ML-r²SCAN+rVV10 predicts that RbIn4I2Br3 (P-4n2) has a hole effective mass mh* of 0.56 m0.

ML-HSE06 with spin-orbit coupling where it matters, averaged at 300 K, over all directions gives Cd10Ca3Sb2As8 (P-3m1) an average hole effective mass (HSE06) of 0.323 m0.